# Neural-network predictions for possibly hypothetical materials

At the ML model of a learned potential level, amorphous Ge20Sb5Te72Se3 shows a density of 5.41 g/cm³.

At the ML-r²SCAN level, the Ti host with Zr solute at T = 600 K shows a free energy of segregation to grain boundaries of -0.16 eV.

According to ML-r2SCAN with HSE06 band edges, substitutional Li on the Cd site (Li_Cd) in CdCu2SiTe2S2 (Fmm2) (remark: further charges may be stable) has a transition level above valence band (0/-1) of 0.05 eV.

At the ML-r²SCAN level, Nb2LaNa3O6(0001) (P-6m2) shows an ionization potential of 2.67 eV.

At the ML-r2SCAN with HSE06's shift level, a-(Nb2O5)0.296(Ta2O5)0.232(TiO2)0.4(Ga2O3)0.072 (remark: a learned potential made the glass; this method failed a lab check) shows an estimated Tauc gap of 4.23 eV.

At the ML-r2SCAN+rVV10 level, monolayer GaS/NiTe2 shows a unrelaxed work of separation of 0.24 J/m².

According to ML-HSE, substitutional Li on the Ca site (Li_Ca) in Ca5As2OS (Cmc2_1) (remark: further charges may be stable) has a transition level above valence band (0/-1) of 0.08 eV.

At the ML-r2SCAN with HSE06's shift level, amorphous Ta39Nb25Zr19Ti17 oxide (remark: a learned potential made the glass; this method failed a lab check) shows an estimated Tauc gap of 4.31 eV.

At the ML-r²SCAN level, PdLa2Ge2 (I4_1/amd) shows a formation energy of -0.98 eV/atom.

According to ML-r2SCAN+rVV10, hexagonal NbB2 (10-11) with a hexagonal SrAg5 (10-10) overlayer (remark: this method failed a lab check) has a work of separation of 1.93 J/m².

According to ML-r²SCAN, H-terminated diamond (100) covered by Ca5Ag3 has an interface energy of 0.70 J/m².

According to ML-r²SCAN, the (10-10) surface of Hf2BIr (P63/mmc) has a work function of 3.97 eV.